Task: estimate the ML-r2SCAN+rVV10 result for RbHg5Br11 (C2/m).
Answer: hole mass 2.80 m0

Q: What does ML-r2SCAN+rVV10 give for cubic Cs$_{4}$Li$_{4}$CrMo$_{3}$O$_{16}$ (P$\bar{4}$3m)?
A: The hole mass is 12.4 m0.

Q: What does ML-r2SCAN meta-GGA give for orthorhombic Fr(NH$_{3}$)NH$_{2}$ (Pnma)?
A: The hole mass is 4.7 m0.

Q: What does ML-r2SCAN+rVV10 give for K2Rb2NaInPdCl10 (P2/m)?
A: The hole mass is 12.3 m0.

Q: What does ML-r2SCAN meta-GGA give for monoclinic CsLiRa$_{3}$O$_{4}$ (cesium lithium radium oxide) (Cm)?
A: The hole mass is 2.82 m0.

Task: estimate the ML-r2SCAN+rVV10 result for triclinic C$_{26}$H$_{18}$Cl$_{2}$N$_{2}$Pd (P$\bar{1}$).
Answer: hole mass 13.5 m0

Task: estimate the ML-r2SCAN+U result for SrFeZrNbO7 (C2/c).
Answer: hole mass 6.0 m0

Q: What does ML-r2SCAN meta-GGA give for AgHF2 (P4/mbm)?
A: The hole mass is 2.95 m0.

Task: estimate the ML-r2SCAN+rVV10 result for Sr3SiI2 (Fddd).
Answer: hole mass 2.50 m0

Task: estimate the ML-r2SCAN+rVV10 result for monoclinic Cs$_{4}$Rb$_{2}$Yb$_{2}$SiCl$_{14}$ (C2).
Answer: hole mass 46 m0

Q: What does ML-r2SCAN meta-GGA give for monoclinic MgZnSeO (C2)?
A: The hole mass is 0.98 m0.

Q: What does ML-r2SCAN+rVV10 give for RbK2LiBr4 (#63)?
A: The hole mass is 4.3 m0.